Q: What does ML-r²SCAN give for triclinic As₄F₃₄GeMg₃Sb₄ in P1?
A: The r2SCAN-calculated ε_inf is 2.3.

Q: What does ML-PBE0 give for monoclinic BaO₁₀Si₃Y₂ in P2₁/m?
A: The ε_∞ is 2.9.

Q: What does ML-HSE give for triclinic BiNaO₃Sr in P1?
A: The ε_∞ is 3.6.

Task: estimate the ML-r²SCAN result for Ca4N2S in P1.
Answer: ε_∞ 5.6

Q: What does ML-HSE give for tetragonal Cu₂LuO₄ in I4₁/a?
A: The ε_∞ is 6.0.

Q: What does ML-r²SCAN give for rhombohedral Na₄O₉Si₃Sr in R32?
A: The ε_∞ is 2.4.

Task: estimate the ML-HSE result for triclinic F₆In₂Se in P-1.
Answer: ε_∞ 3.0

Task: estimate the ML-r²SCAN result for Sr3Ti2O7 in Ccce.
Answer: r2SCAN-calculated ε_inf 4.9

Q: What does ML-r²SCAN give for triclinic Al₈Mg₈N₇O₈Sb in P1?
A: The r2SCAN-calculated ε_inf is 4.0.

Task: estimate the ML-r2SCAN and r2SCAN+rVV10 result for cubic Be₃MgO₄ in P-43m.
Answer: ε_∞ 2.9

Task: estimate the ML-HSE result for KNdP4O12 in C2/c.
Answer: ε_∞ 2.5

Task: estimate the ML-HSE result for tetragonal Cu₂O₄Zn in I4₁/amd.
Answer: ε_∞ 5.7